ML-r²SCAN gives a HfMn gate electrode on SiO2 (remark: a learned potential made the glass) an unrelaxed W_sep of 2.58 J/m².
ML-r²SCAN+rVV10 predicts that Nb2S9 in P-1 (at 300 K) has an isotopically pure lattice thermal conductivity of 2.61 W/(m·K).
ML-r²SCAN gives Hf2Ti3Mn3Si2 in No. 215 a room-temperature resistivity of 110 μΩ cm.
ML-r²SCAN+rVV10 and HSE06 predicts that ScO(NO3) in No. 79 has an electronic part of the relative permittivity (εel) of 2.92.